Surrogate-model predictions for possibly hypothetical materials (not simulated directly)

We ran ML-r²SCAN+rVV10 with HSE06 band edges on Cmcm CaAg(111) on I-42m Ag2BaGeS4(100) (remark: this method failed a lab check) and found that its E_c − E_F at the interface is 0.59 eV.

When a Ti(0001)/IrSb3(110) Schottky contact is calculated with ML-r²SCAN+rVV10 with HSE06 band edges (remark: this method failed a lab check), the E_c − E_F at the interface is 0.75 eV.

When Pm-3m ScRh3(110) on Pna21 ZnSiN2(100) is calculated with ML-r²SCAN+rVV10 with HSE06 band edges (remark: this method failed a lab check), the E_c − E_F at the interface is 2.57 eV.

When a Ru5Si3(010)/In2O3(100) Schottky contact is calculated with ML-r²SCAN+rVV10 with HSE06 band edges (remark: this method failed a lab check), the E_c − E_F at the interface is -0.28 eV.

We ran ML-r²SCAN+rVV10 with HSE06 band edges on a Hf(10-10)/TiS3(001) Schottky contact (remark: this method failed a lab check) and found that its E_c − E_F at the interface is -0.08 eV.

When a Nb3Se4(10-10)/CsPbCl3(100) Schottky contact is calculated with ML-r²SCAN+rVV10 with HSE06 band edges (remark: this method failed a lab check), the E_c − E_F at the interface is 0.43 eV.

We ran ML-r²SCAN+rVV10 with HSE06 band edges on a Hf(10-10)/MgGeAs2(001) Schottky contact (remark: this method failed a lab check) and found that its E_c − E_F at the interface is 0.75 eV.

We ran ML-r²SCAN+rVV10 with HSE06 band edges on a PtCoO2(0001)/AlWO4(20-1) Schottky contact (remark: this method failed a lab check) and found that its E_c − E_F at the interface is 0.62 eV.